Surrogate-model predictions

Formula	Functional	Remark	Work of separation [J/m²]
ZrW2 (111) deposited on tantalum (110)	ML-predicted r2SCAN+rVV10	-	6.05
YIr2 (111) deposited on BaPd (010)	ML-predicted r2SCAN+rVV10	-	2.14
Fddd TiSi2(111) on Fm-3m Au(100)	ML-predicted r2SCAN+rVV10	-	2.4
Cmc21 WP2(010) on R-3m AgInO2(01-12)	ML-predicted r2SCAN+rVV10	this method failed a lab check: work of separation	1.31
trichromium silicide (111) deposited on hafnium disulfide (0001)	ML-predicted r2SCAN+rVV10	this method failed a lab check: work of separation	1.93
calcium cyanamide (01-12) deposited on lithium bromide (100)	ML-predicted r2SCAN+rVV10	-	0.41
magnesium germanium arsenide (001) deposited on YCuO2 (11-20)	ML-predicted r2SCAN+rVV10	-	1.62
molybdenum disilicide (101) deposited on YPt3 (100)	ML-predicted r2SCAN+rVV10	-	4.54
copper germanium telluride (101) deposited on strontium fluoride (111)	ML-predicted r2SCAN+rVV10	this method failed a lab check: work of separation	0.3
yttrium borate (100) deposited on InGaSb2 (100) [zincblende (110)]	ML-predicted r2SCAN+rVV10	-	0.91
RbHoS2 (0001) deposited on SrMg2Sb2 (0001)	ML-predicted r2SCAN+rVV10	-	0.21
ThGe (100) deposited on Pt2Ge3 (100)	ML-predicted r2SCAN+rVV10	-	2.49